Surrogate-model predictions

We ran ML-predicted r2SCAN+rVV10 on P6/mmm NbAu2(10-10) on P21/m NbSe3(001) and found that its work of separation is 2.58 J m-2.